Estimated by a model fitted to DFT

Task: estimate the ML-estimated r2SCAN+rVV10 result for the tetragonal In (101)/rhombohedral NaNO3 (10-11) interface (remark: this method failed a lab check: work of separation).
Answer: work of separation 0.26 J/m²